At the ML-r²SCAN level, PdRuNb6 (Pm-3, #200) shows an estimated band gap of 0.0 eV. According to ML-r²SCAN, PaInCd2O6 (P21/c, #14) has an estimated band gap of 2.6 eV.